Rough figures, taken from calculations and perturbed at random

wurtzite GaN, Al_Ga substitutional defect with an extra H atom between lattice sites as its nearest neighbour / approximate HSE06 / reaction energy gain for Al_Ga(0) + H_i(+1) → Al_Ga–H_i(+1) 0.28 eV
w-AlN, Ti on Al's site next to Zr on Al's site / approximate HSE06 / binding energy at E_F = the conduction band's bottom 0.84 eV